ML-r2SCAN meta-GGA gives ScAlGaFeN4 (P1) a static dielectric constant of 13.3. ML-DFT-LDA gives the Li3GaBi2 (010) surface (Ibam) a surface energy of 0.41 J/m2. ML-HSE06, on the structure from r²SCAN predicts that CaMn2SnO6 (P-1) has an electronic permittivity of 4.51. ML-r²SCAN+rVV10 gives the Lu3ZrO (001) surface (P4/mmm) a surface energy of 1.35 J/m2.